Estimates, from a fitted model

The room-temperature ML-estimated band-gap energy of In2HgO4 comes to 2.93 eV.